formula & theory & remark & work of separation [J/m²] \\
\hline
interface between chromium(110) and dimolybdenum nitride (100) & ML-r2SCAN+rVV10 & this method failed a lab check & 3.9 \\
interface between chromium(110) and sodium tantalate (120) & ML-r2SCAN+rVV10 & this method failed a lab check & 1.7 \\
interface between copper(111) and rhenium diboride (11−20) & ML-r2SCAN+rVV10 & this method failed a lab check & 4.0 \\
interface between rhenium(0001) and strontium hafnate (001) & ML-r2SCAN+rVV10 & this method failed a lab check & 1.7 \\
interface between lead(111) and Sr-terminated strontium hafnate (010) & ML-r2SCAN+rVV10 & this method failed a lab check & 0.5 \\
Cr(110) on B-ended ReB2(0001) (rhenium diboride structure) & ML-r2SCAN+rVV10 & this method failed a lab check & 4.3 \\
TiAl(101) on Pt2Si(100) (ThH2 structure) & ML-r2SCAN+rVV10 & this method failed a lab check & 3.8 \\
Au(001) on ZrSi2(001) (C49 structure) & ML-r2SCAN+rVV10 & this method failed a lab check & 2.7 \\